{"compound": "Sm2TiO5", "space_group": "Cmcm", "method": "ML-r2SCAN", "effective mass of electrons [m₀]": 3.7}
{"compound": "K7O2Br3", "space_group": "I4/mmm", "method": "ML-r2SCAN+rVV10", "effective mass of electrons [m₀]": 0.43}
{"compound": "Cs7RbTc4F24", "space_group": "P321", "method": "ML-r2SCAN", "effective mass of electrons [m₀]": 43}
{"compound": "LiCd2Al5Te10", "space_group": "C2", "method": "ML-r2SCAN+rVV10", "effective mass of electrons [m₀]": 0.36}
{"compound": "Na2Ta2ZnGa4O12", "space_group": "P2/c", "method": "ML-r2SCAN", "effective mass of electrons [m₀]": 1.29}
{"compound": "Zr2TiO6", "space_group": "P42/mnm", "method": "ML-r2SCAN+rVV10", "effective mass of electrons [m₀]": 2.9}
{"compound": "WMoSeS3", "space_group": "P-6m2", "method": "ML-r2SCAN+rVV10", "effective mass of electrons [m₀]": 0.57}
{"compound": "Tl2Cu3RuF12", "space_group": "C2/m", "method": "ML-r2SCAN+U", "effective mass of electrons [m₀]": 9.9}